Machine-learning estimates, not calculations

trigonal Co2AlSi2 (0001) on cubic HfW2 (111) / ML-estimated r²SCAN+rVV10 / work of separation: 4.56 J m-2
cubic MgAu (111) on tetragonal MoSi2 (110) / ML-estimated r²SCAN+rVV10 / work of separation: 2.52 J m-2
hexagonal Pt2B (0001) on cubic LaB6 (111) / ML-estimated r²SCAN+rVV10 / work of separation: 2.9 J m-2
cubic LaMg3 (110) on tetragonal TiAlN2 (001) [rock salt (100)] / ML-estimated r²SCAN+rVV10 / work of separation: 1.73 J m-2
Pnma CaTiO3(100) on Pnma NaMgF3(001) / ML-estimated r²SCAN+rVV10 / work of separation: 1.9 J m-2
tetragonal BaTiO3 (210) on rhombohedral B6P (10-11) / ML-estimated r²SCAN+rVV10 / work of separation: 1.6 J m-2
Ba (110) on a Si-terminated Mo5Si3 (110) (W5Si3 structure) substrate / ML-estimated r²SCAN+rVV10 (remark: this method has passed no lab check, and failed one on pairs that react) / work of separation: 1.9 J m-2
orthorhombic Y3Ge5 (001) on tetragonal FePt (101) / ML-estimated r²SCAN+rVV10 / work of separation: 2.54 J m-2
Fm-3m Co(111) on P21/m HfSe3(001) / ML-estimated r²SCAN+rVV10 (remark: this method failed a lab check: work of separation) / work of separation: 1.5 J m-2
orthorhombic Ru5Si3 (110) on rhombohedral Ni3C (10-14) / ML-estimated r²SCAN+rVV10 / work of separation: 4.35 J m-2
orthorhombic Pd7Se4 (100) on tetragonal ZnGa2S4 (100) / ML-estimated r²SCAN+rVV10 (remark: this method failed a lab check: work of separation) / work of separation: 1.23 J m-2
Ru (0001) on a Zr-terminated SrZrO3 (101) (orthorhombic perovskite structure) substrate / ML-estimated r²SCAN+rVV10 (remark: this method failed a lab check: a work of adhesion's change between two substrates) / work of separation: 1.61 J m-2
tetragonal FePt (100) on orthorhombic RuB2 (001) / ML-estimated r²SCAN+rVV10 / work of separation: 3.67 J m-2
Ni(001) on ThO2(110) (fluorite structure) / ML-estimated r²SCAN+rVV10 (remark: this method failed a lab check: a work of adhesion's change between two substrates) / work of separation: 1.46 J m-2
orthorhombic SrHfO3 (010) on orthorhombic SrZrO3 (010) / ML-estimated r²SCAN+rVV10 / work of separation: 3 J m-2
P42/mnm RuO2(100) on Pnma SrTa2O6(100) / ML-estimated r²SCAN+rVV10 (remark: this method failed a lab check: work of separation) / work of separation: 1.48 J m-2